Estimates for ideal, clean interfaces

{"formula": "NiSb (10-11)/MoP (10-10) interface", "xc": "ML-r²SCAN+rVV10", "work of separation [J/m²]": 2.4}
{"formula": "Pd (111)/ZnSiAs2 (100) interface", "xc": "ML-r²SCAN+rVV10", "remark": "this method failed a lab check: work of separation", "work of separation [J/m²]": 2.6}
{"formula": "Mo2GaC (0001)/Y4C5 (100) interface", "xc": "ML-r²SCAN+rVV10", "work of separation [J/m²]": 2.38}
{"formula": "Cu (111)/ZrIr3 (100) interface", "xc": "ML-r²SCAN+rVV10", "work of separation [J/m²]": 4.16}
{"formula": "Ti (10-10)/ScPt3 (111) interface", "xc": "ML-r²SCAN+rVV10", "work of separation [J/m²]": 5.16}
{"formula": "Pnma HfSi(001) on R-3m SrCN2(11-20)", "xc": "ML-r²SCAN+rVV10", "remark": "this method failed a lab check: work of separation", "work of separation [J/m²]": 1.05}
{"formula": "IrO2 (101)/Pt (111) interface", "xc": "ML-r²SCAN+rVV10", "work of separation [J/m²]": 2.33}
{"formula": "Ca4Sb2O (001)/GaO2H (100) interface", "xc": "ML-r²SCAN+rVV10", "work of separation [J/m²]": 0.91}
{"formula": "Mo3Te4 (01-12)/Re (0001) interface", "xc": "ML-r²SCAN+rVV10", "work of separation [J/m²]": 1.59}
{"formula": "Ca (100)/Ta3N5 (001) interface", "xc": "ML-r²SCAN+rVV10", "remark": "this method failed a lab check: work of separation", "work of separation [J/m²]": 2.35}
{"formula": "TiTc (110)/K2S (110) interface", "xc": "ML-r²SCAN+rVV10", "remark": "this method failed a lab check: work of separation", "work of separation [J/m²]": 1.05}
{"formula": "HfB12 (100)/Mo (100) interface", "xc": "ML-r²SCAN+rVV10", "work of separation [J/m²]": 5.89}
{"formula": "CoGe (001)/hexagonal GaN (11-20) interface", "xc": "ML-r²SCAN+rVV10", "remark": "this method failed a lab check: work of separation", "work of separation [J/m²]": 2.29}
{"formula": "Ag (110)/La2BiO2 (103) interface", "xc": "ML-r²SCAN+rVV10", "work of separation [J/m²]": 1.13}
{"formula": "Ni (001) deposited on Co-terminated CoSi (111) (FeSi structure)", "xc": "ML-r²SCAN+rVV10", "remark": "this method has passed no lab check, and failed one on pairs that react", "work of separation [J/m²]": 4.03}
{"formula": "P63/mmc Hf(10-10) on F-43m YPtSb(100)", "xc": "ML-r²SCAN+rVV10", "remark": "this method failed a lab check: work of separation", "work of separation [J/m²]": 2.58}